Values estimated by a neural network for known or invented materials (not simulated directly):

ML-DFT-r2SCAN gives Sm₃BeCrS₇ in P6₃ (300 K) a phonon thermal conductivity for a grain size of 100 nm of 1.64 W/mK.